Machine-learning estimates, not calculations

Calculations on Ta₃B₂(100) deposited on TcP₃(100) with ML-r2SCAN+rVV10 (remark: this method failed a lab check: work of separation) yield a work of separation of 3.65 J/m².
Calculations on TbAsO₄(110) deposited on CaO₂(001) with ML-r2SCAN+rVV10 yield a work of separation of 0.85 J/m².
With ML-r2SCAN+rVV10, we obtain for Ca(110) deposited on LaInO₃(100) (remark: this method failed a lab check: work of separation) a work of separation of 2.23 J/m².
With ML-r2SCAN+rVV10, we obtain for Pd₃Sn(110) deposited on TaN(11-20) (P-6m2) a work of separation of 3.68 J/m².